Values estimated by a neural network (not calculations).

ML-HSE06 run on Ca4Ta2O9 [P21/c], Mo on Ta's site (remark: further charges may be stable) finished: (1-/0) defect level above the top of the valence band = 4.14 eV
ML-r2SCAN with HSE06's shift run on amorphous Ge50In22Te28 (remark: a learned potential made the glass; this method failed a lab check) finished: estimated Tauc band gap = 0.27 eV
ML-r2SCAN+rVV10 with HSE06 band edges run on MoSeS [R3m], N substituting for Se (remark: further charges may be stable) finished: (1-/0) defect level above the top of the valence band = 0.13 eV
ML-HSE06 with spin–orbit coupling run on InAlP (In fraction 0.5)/Si interface grown on Si0.375Ge0.625(001) (remark: this method failed a lab check) finished: conduction band lineup (Si measured from In0.5Al0.5P) = -0.59 eV
ML-r2SCAN run on Zn4O3S(010) slab [Pmn21] finished: ionisation energy = 6.10 eV
ML-r2SCAN+rVV10 run on In0.55Hf0.28Zn0.17O1.55 glass (remark: a learned potential made the glass) finished: gravimetric density = 7.50 g/cc
an ML model of a dielectric-dependent hybrid with spin–orbit coupling run on β-(In0.125Ga0.875)2O3/β-Al0.5In0.5GaO3 interface grown on β-Al0.25Ga1.75O3(010) (remark: this method failed a lab check) finished: conduction band lineup (β-Al0.5In0.5GaO3 measured from β-In0.25Ga1.75O3) = 0.11 eV
ML-r2SCAN run on RhSm2Ge3 [Fmmm], rhodium–samarium anti-site defect pair, charge: 0 finished: energy cost of swapping two nearby atoms = 4.38 eV
ML-r2SCAN+rVV10 with HSE06 band edges run on Pm-3m ZrRu(110) on I-4 ZnIn2Te4(100) (remark: this method failed a lab check) finished: n-SBH = 0.85 eV
ML-r2SCAN+rVV10 run on amorphous Cu85Mg15 oxide (remark: a learned potential made the glass) finished: Young's modulus of elasticity = 80 GPa
ML-r2SCAN run on MoReSn2 [P-6m2], (11-20) surface finished: γ_surf = 1.34 J/m2
ML-r2SCAN run on Ti4Zn3SrO12 [Im-3] finished: mh* = 1.94 m₀